Ho$_{2}$CF$_{2}$ in R$\bar{3}$m by ML-HSE06 (remark: 4f levels left out) => estimated band gap E$_{g}$ 1.83 eV
Bi2CuSe4 in P6/mmm by ML-HSE06 => estimated band gap E$_{g}$ 0.00 eV
Mg$_{5}$Ge$_{2}$Te$_{2}$ in Cmce by ML-HSE06 => estimated band gap E$_{g}$ 1.03 eV
SrCa$_{7}$MoW$_{7}$N$_{16}$ in Pbcm by ML-HSE06 => estimated band gap E$_{g}$ 0.74 eV